{"compound": "Pm-3m NdZn(110) on Pmn21 AgCu2PS4(110)", "method": "ML-r²SCAN+rVV10 with HSE06 band edges", "remark": "this method failed a lab check; 4f levels left out", "Schottky barrier to the conduction band [eV]": 1.16}
{"compound": "GaAs(100) on top of Cu(110), coincidence cell 3", "method": "ML-r²SCAN+rVV10", "remark": "this method failed a lab check", "work of interfacial separation [J/m²]": 2.30}
{"compound": "Ca3Ti2O7", "space_group": "I4/mmm", "system": "Ca migration by the interstitial mechanism, charge: 2, path: the easiest", "method": "ML-HSE06 on a learned potential's paths", "Em [eV]": 0.87}
{"compound": "Pb(001)/SiO2(001) (α-cristobalite structure)", "method": "ML-r²SCAN+rVV10 with HSE06 band edges", "Schottky barrier to the conduction band [eV]": 3.25}
{"compound": "Cu2MgGeSe4", "space_group": "Pc", "method": "ML-r²SCAN+rVV10", "CBM effective mass [m₀]": 0.131}
{"compound": "Mo2GaC(0001) on top of RbCl(100), coincidence cell 2", "method": "ML-r²SCAN+rVV10", "remark": "this method failed a lab check", "work of interfacial separation [J/m²]": 0.52}
{"compound": "amorphous Si64Y36", "method": "ML-r2SCAN", "remark": "a learned potential made the glass; the modulus is about 15% above a fully relaxed glass's", "elastic modulus (E) [GPa]": 89}
{"compound": "HfTiDyN", "space_group": "R3m", "system": "(10-14) surface", "method": "ML-r2SCAN", "ΔE_O* (r2SCAN) [eV]": -3.87}
{"compound": "Cs2H18Ir3Pb3Rb", "space_group": "P-4, No. 81", "method": "ML-r2SCAN", "bulk elastic modulus [GPa]": 21.3}
{"compound": "Ca4N4S5", "space_group": "P6_322, No. 182", "method": "ML-r²SCAN+rVV10", "formation energy from the elements [eV/atom]": -1.26}
{"compound": "Sc6CuAs2", "space_group": "P-62m", "method": "ML-r2SCAN", "predicted band gap [eV]": 0.00}
{"compound": "Au3La2RuSi4", "space_group": "P-4m2, No. 115", "system": "V_La[0] defect, μ_La at the La-rich limit", "method": "ML-r2SCAN", "formation enthalpy [eV]": 4.55}